A machine-learned model estimated all of the following values to approximate the stated functional; they are not calculations or measurements. Some random noise has been added.

Question: For an interface holding Cl at 8.4 atoms per nm² between TiN(001) and fluorite-type CaF2(110) (remark: this method failed a lab check: a work of adhesion's change between two substrates), what is the relaxed work of separation in ML-predicted r2SCAN+rVV10? Answer: about 0.5 J/m2.
Modelling the vacancy-centred Se3NV cluster in Ge (remark: all defects neutral) with ML-predicted HSE06, one finds that the total binding energy is about 8.68 eV.
Within ML-predicted r2SCAN+rVV10, the relaxed work of separation (impurity left on the energetically preferred surface) for the Bi(0001)/Ta-ended Ta2AlC(0001) (211 MAX structure) stack with 6.5 atoms of P per square nanometre between the layers (remark: this method has passed no lab check, and failed one on pairs that react) comes to about 0.54 J/m2.
For a single Fe interstitial located at the SiGe(110)/TiSi boundary (remark: an idealized interface), the interface segregation energy at the ML-predicted r2SCAN level of theory is -3.0 eV.
Here the association energy (energy released on pairing, with all species neutral) for the 1NN complex of the Zr-on-Si substitution with Y substituting for Si in SiGe, ordered as zinc blende (the real alloy is random) is given by ML-predicted HSE06 as 1.76 eV.
Method: ML-predicted r2SCAN+rVV10; property: separation energy per unit area (after relaxation, impurity kept on the side that minimizes the energy); structure: Al3Sc(111) on Sn-ended 211 MAX-type Zr2SnC(0001) with a sheet density of 8.6e14 P atoms per cm² where the two meet (remark: this method has passed no lab check, and failed one on pairs that react); value: 0.9 J/m².
We consider substitutional As on the Si site directly beside a substitutional Cr atom in Si, for which the ML-predicted HSE06 binding energy (drop in energy from two distant neutral defects to one neutral pair) is about 1.53 eV.
The table lists the ML-predicted HSE06 binding energy (separated minus paired, all defects neutral) for P at a site normally held by O and the Fe-on-Ti substitution side by side in TiO2 (P42/mnm) as about 3.21 eV.
Evaluating the segregation energy (dopant energy at the best interface site minus that inside the semiconductor) for an interface between NiGe and Si(111) containing In at a site normally held by Si (remark: an idealized interface) with ML-predicted r2SCAN gives -1.0 eV.
The ML-predicted r2SCAN number for the bulk-to-interface transfer energy (dopant energy at the best interface site minus that in the semiconductor) of a substitutional Be atom at the junction of amorphous SiO2 and SiGe3(001) (remark: an idealized interface; a learned potential made the glass) is about -0.6 eV.
We consider a layer of Sn(100) on a substrate of anti-anatase-type Mo2N(101) with Cl impurities at 7.9e14 cm⁻² sandwiched between them (remark: this method has passed no lab check, and failed one on pairs that react), for which the ML-predicted r2SCAN+rVV10 relaxed interfacial work of separation is 0.4 J/m².
We report the ML-predicted r2SCAN segregation energy (dopant energy at the best interface site minus that inside the semiconductor) for the C49-TiSi2 (C49)/Ge(111) interface with As occupying one Ge site (remark: an idealized interface) as -1.92 eV.
In the case of Ge containing an interstitial Co atom attached to the vacancy-centred Te3V cluster (remark: all defects neutral), the incremental interstitial binding energy from ML-predicted HSE06 is 2.0 eV.
